Bi2Sc4S9 in P21/m by ML-r2SCAN+rVV10 -> mean lattice thermal conductivity with one isotope of each element at 300 K by the Boltzmann equation in r2SCAN 1.6 W/(m K)
β-(Al₀.₇₅Ga₀.₂₅)₂O₃/β-Al₀.₅In₀.₅GaO₃ heterostructure, (001) orientation, at the in-plane lattice constant of β-Al₁.₂₅Ga₀.₇₅O₃ by an ML model of a dielectric-dependent hybrid with spin–orbit coupling (remark: this method failed a lab check) -> electron barrier from the first layer into the second -1.5 eV
Sc₂VP₃ (scandium vanadium phosphide) in C2/m by ML-r2SCAN meta-GGA -> predicted band gap 0.0 eV
Na₂CeCuF₈ (sodium cerium copper fluoride) in P-1 by ML-r2SCAN meta-GGA -> predicted band gap 1.3 eV
Fe(110) contact to PbI₂ monolayer by ML-r2SCAN+rVV10 -> unrelaxed work of separation 1.3 J/m²
Re₃S₄F in P-1, (10-1) facet by ML-r2SCAN+rVV10 -> ionization energy 6.1 eV
Pd(001) on SrO-ended SrTiO3(001) (cubic perovskite structure) by ML-r2SCAN+rVV10 (remark: this method failed a lab check) -> work of separation 1.1 J/m²
NiCuIn₄ intermetallic in I4/mcm, (111) facet by ML-r2SCAN meta-GGA -> work function 4.1 eV
fcc Pt(111)/orthorhombic SrV₂O₆(100) interface by ML-r2SCAN+rVV10 with HSE06 band edges (remark: this method failed a lab check) -> electron barrier 0.4 eV
Cu₁₁Hg₄Si₅Te₂₀ in P3 by ML-r2SCAN meta-GGA -> shear modulus 22 GPa
Th2HfB6C3 in P6/mmm, Hf migration by the vacancy mechanism, path: the easiest by ML-r2SCAN on a learned potential's paths -> migration barrier 4.7 eV
fcc Pt(111)/trigonal TiS₂(0001) interface by ML-r2SCAN+rVV10 with HSE06 band edges (remark: this method failed a lab check) -> electron barrier 0.2 eV
C34H28N4 in C2/m, (312) surface by ML-RPBE -> adsorption energy of H by RPBE 0.5 eV
non-crystalline Zr₀.₆₂Ta₀.₂₆Lu₀.₁₂O₂.₀₇ by ML-r2SCAN+rVV10 (remark: a learned potential made the glass) -> Young's modulus 125 GPa
B₄₂H₂₄O₄ in P-1 by ML-r2SCAN+rVV10 -> mean electron mass 6 m_e
Sc₃Ni₈Zn₅ intermetallic in Pm-3m, (111) facet by ML-r2SCAN meta-GGA -> work function 3.9 eV
Ta₄Nb₆V₈Co₉C₉ in P-62m by ML-r2SCAN meta-GGA -> bulk modulus 244 GPa
AlN in P63mc, interstitial Mn by an ML model of the study of a defect (r2SCAN, against HSE06's band edges) (remark: further charges may be stable) -> defect's formation energy in mid-gap, under the growth that favours it 4.7 eV
In₀.₁₈₇₅Al₀.₁₂₅Ga₀.₆₈₇₅As₀.₈₇₅Sb₀.₁₂₅/Al₀.₂₅Ga₀.₇₅As₀.₇₅Sb₀.₂₅ heterostructure, (110) orientation, at the in-plane lattice constant of GaAs by ML-HSE06 with spin–orbit coupling (remark: this method failed a lab check) -> electron barrier from the first layer into the second 0.2 eV
La₈IrPt₂ intermetallic in Pm by ML-r2SCAN meta-GGA -> energy of formation -0.7 eV/atom
Mg₂BeSe₃ (magnesium beryllium selenide) in Cc by ML-r2SCAN meta-GGA -> bulk modulus 57 GPa
interface between YPt₃ and CdTe(001) by ML-r2SCAN with HSE06 band edges (remark: this method failed a lab check) -> electron barrier 0.3 eV
MoSe2 in P63/mmc, O on Se's site, in the growth that favours it most by ML-r2SCAN+rVV10 with HSE06 band edges (remark: further charges may be stable) -> formation energy with Fermi level in mid gap 0.6 eV
orthorhombic AlGaN₂(010) [wurtzite (10-10)] covered by cubic RbH(110) by ML-r2SCAN+rVV10 (remark: this method failed a lab check) -> work of separation 1.2 J/m²
HfO₂ with a Be₃Ru overlayer by ML-r2SCAN meta-GGA (remark: a learned potential made the glass; this method failed a lab check) -> effective work function 3.6 eV
Sc8NbCd7Ag14Pd2 in Immm by ML-r2SCAN meta-GGA -> predicted band gap 0.0 eV
Fe₂O₃ (iron oxide) in Pbcn, (110) facet by ML-r2SCAN meta-GGA -> ionization energy 6.2 eV
Cd₂Ti₃O₈ (cadmium titanium oxide) in P4₂/mnm by ML-r2SCAN meta-GGA -> electronic permittivity 5.5
SrTa₂S₆ (strontium tantalum sulfide) in P-31m by ML-r2SCAN+rVV10 -> mean electron mass 1.4 m_e
CoTaWO₆ (cobalt tantalum tungsten oxide) in P4₂nm by ML-r2SCAN+U -> bulk modulus 209 GPa
non-crystalline In₀.₆₃Ga₀.₂₈Al₀.₀₉O₁.₅ by ML-r2SCAN+rVV10 (remark: a learned potential made the glass) -> Young's modulus 112 GPa
HfZrBiSbOs₄ in Fm-3m by ML-r2SCAN meta-GGA -> energy of formation -0.1 eV/atom